These calculated values have been blurred a little, so none is exact

approximate hybrid DFT (HSE06) predicts that In at the Hf position neighboring the Li interstitial (In(Hf)–Liᵢ) in monoclinic HfO₂ (remark: some electrons of In_Hf–Li_i(-2) may be the host's own) has a charge-state transition level (2−/0) under the CBM of -0.04 eV. approximate hybrid DFT (HSE06) gives Y at the Al position neighboring Y at the Al position (YAl–YAl) in wurtzite AlN (space group P6₃mc) a charge-state transition level (−/0) under the CBM of 0.3 eV. approximate hybrid DFT (HSE06) gives Si at the Al position (SiAl) in α-Al₂O₃ (space group R-3c) (remark: some electrons of Si_Al(-2) may be the host's own) a charge-state transition level (2−/−) under the CBM of 0.61 eV. approximate hybrid DFT (HSE06) gives F at the O position neighboring F at the O position (FO–FO) in monoclinic ZrO₂ (space group P2₁/c) a charge-state transition level (0/+) under the CBM of 0.21 eV.